Machine-learning estimates, not calculations

Within ML-r2SCAN+rVV10, a LaMg (110)/MgAl2C2 (10-11) junction (remark: this method failed a lab check: work of separation) is found to have a work of separation of 1.63 J/m².
Within ML-r2SCAN+rVV10, a Mo2GaC (0001)/MgIn2S4 (100) junction (remark: this method failed a lab check: work of separation) is found to have a work of separation of 2.61 J/m².
P6/mmm TaB2(10-12) on Pmmn Cu3Sn(001) was studied in ML-r2SCAN+rVV10, where its work of separation equals 2.79 J/m².
Within ML-r2SCAN+rVV10, a PbI2 (0001) [4H polytype]/ZnTiO3 (0001) junction is found to have a work of separation of 0.34 J/m².
an AgCuS (100)/PbI2 (0001) junction was studied in ML-r2SCAN+rVV10, where its work of separation equals 0.22 J/m².
a MgSiN2 (010)/Li2PdO2 (001) junction was studied in ML-r2SCAN+rVV10, where its work of separation equals 1.03 J/m².
a NdCd (110)/rhombohedral LaAlO3 (01-12) junction was studied in ML-r2SCAN+rVV10 (remark: this method failed a lab check: work of separation), where its work of separation equals 1.81 J/m².
a GdSb (100)/Si2CN4 (100) junction was studied in ML-r2SCAN+rVV10 (remark: this method failed a lab check: work of separation), where its work of separation equals 1.39 J/m².
Within ML-r2SCAN+rVV10, a FeAs2 (010)/NdAlO3 (11-20) junction is found to have a work of separation of 0.99 J/m².
Within ML-r2SCAN+rVV10, a TiTc (110)/TiAl (101) junction is found to have a work of separation of 4.6 J/m².
a V (111)/Bi4Se3 (0001) junction was studied in ML-r2SCAN+rVV10, where its work of separation equals 2.9 J/m².
Within ML-r2SCAN+rVV10, a ZrH2 (101)/Ba5Nb4O15 (0001) junction (remark: this method failed a lab check: work of separation) is found to have a work of separation of 0.52 J/m².
Within ML-r2SCAN+rVV10, a TaB2 (10-12)/Cs2P3 (111) junction (remark: this method failed a lab check: work of separation) is found to have a work of separation of 1.55 J/m².
Within ML-r2SCAN+rVV10, a ZrGe2 (001)/AgAlS2 (110) junction (remark: this method failed a lab check: work of separation) is found to have a work of separation of 0.92 J/m².
Within ML-r2SCAN+rVV10, Pm-3m ScPt(110) on Cmcm BaZnOS(110) (remark: this method failed a lab check: work of separation) is found to have a work of separation of 2.03 J/m².
a SnF4 (001)/NaYS2 (10-14) junction was studied in ML-r2SCAN+rVV10, where its work of separation equals 0.57 J/m².
an AgSbF6 (110)/AlF3 (10-14) junction was studied in ML-r2SCAN+rVV10, where its work of separation equals 0.82 J/m².
Within ML-r2SCAN+rVV10, Cmcm ScGe(111) on P63/mmc Tc(10-11) is found to have a work of separation of 4.16 J/m².
Within ML-r2SCAN+rVV10, Fm-3m ScSb(100) on P4mm PbTiO3(210) (remark: this method failed a lab check: work of separation) is found to have a work of separation of 1.56 J/m².
Within ML-r2SCAN+rVV10, a NiSb (10-10)/hexagonal C (0001) junction is found to have a work of separation of 0.32 J/m².
Within ML-r2SCAN+rVV10, a WS2 (0001)/Na2O (111) junction is found to have a work of separation of 0.35 J/m².
Within ML-r2SCAN+rVV10, Cmcm SrSn(010) on Pm-3m YPd3(111) is found to have a work of separation of 1.62 J/m².
Within ML-r2SCAN+rVV10, an InS (100)/ZnSnP2 (110) junction is found to have a work of separation of 0.81 J/m².
Pm-3n V3Si(100) on R-3m KLaTe2(10-14) was studied in ML-r2SCAN+rVV10 (remark: this method failed a lab check: work of separation), where its work of separation equals 1.63 J/m².
a KCl (100)/Ba3Nb2O8 (0001) junction was studied in ML-r2SCAN+rVV10, where its work of separation equals 0.38 J/m².
a Cu3Ge (001)/SrMoO4 (101) junction was studied in ML-r2SCAN+rVV10 (remark: this method failed a lab check: work of separation), where its work of separation equals 0.52 J/m².
a NbRh3 (110)/ZnGa2Se4 (100) junction was studied in ML-r2SCAN+rVV10 (remark: this method failed a lab check: work of separation), where its work of separation equals 1.88 J/m².
Pm-3m SrTl(110) on P6/mmm NdGa2(10-11) was studied in ML-r2SCAN+rVV10, where its work of separation equals 1.58 J/m².
Pnma PdSi(011) on Pmmn Cu3Sn(100) was studied in ML-r2SCAN+rVV10, where its work of separation equals 2.23 J/m².
a Ti (0001)/B-terminated ScB2 (11−21) stack was studied in ML-r2SCAN+rVV10 (remark: this method has passed no lab check, and failed one on pairs that react), where its work of separation equals 5.29 J/m².
P-6m2 MoP(10-11) on Fm-3m NiSi2(110) was studied in ML-r2SCAN+rVV10, where its work of separation equals 2.88 J/m².
Within ML-r2SCAN+rVV10, a Sr2NI (11-20)/trigonal Pr2O3 (0001) junction is found to have a work of separation of 0.9 J/m².